At the ML-r2SCAN meta-GGA level, Fr3K3HgF8 [P-1, no. 2] shows a predicted band gap with spin-orbit coupling of 3.51 eV.

At the ML-r2SCAN meta-GGA level, Tl2Pu2H7 [Cmmm, no. 65] shows a predicted band gap with spin-orbit coupling of 0.02 eV.